# Learned estimates of DFT results for possibly hypothetical materials

When trigonal Zn2SrN2 in P-3m1, trigonal is calculated with ML-r2SCAN (remark: without LO-TO splitting), the top zone-centre optical mode is 456 1/cm.